None of the values below was calculated or measured; each is a machine-learned estimate of what the named method would yield. Some random noise has been added.

ML-HSE06 | the complex formed when an interstitial Cu atom joins a complex of one vacancy and four C on adjoining lattice sites in silicon | attachment energy (one extra neutral interstitial joining a neutral cluster, positive if bound) | 2.8 eV
When Hf3Si2 on Si(111) with interstitial B at the interface (remark: an idealized interface) is treated with ML-r2SCAN, the segregation energy per dopant atom is about -3.6 eV.
We report the ML-HSE06 pair dissociation energy (energy needed to split the neutral pair into isolated neutral defects) for the Cl-on-O substitution in the first coordination shell of a single Y atom replacing Ge in rutile GeO2 as 3.9 eV.
With the ML-r2SCAN functional, the segregation energy per dopant atom for P occupying one Si site at the boundary between Si(110) and a film of PdSi (remark: an idealized interface) works out to about -1.1 eV.
We consider Al(001) bonded to rutile-type TiO2(110) with O impurities at 1.4e15 cm⁻² in between (remark: not checked against measurements), for which the ML-r2SCAN film-substrate work of separation (including relaxation, with the impurity remaining on the surface where it is more stable) is 2.5 J/m2.
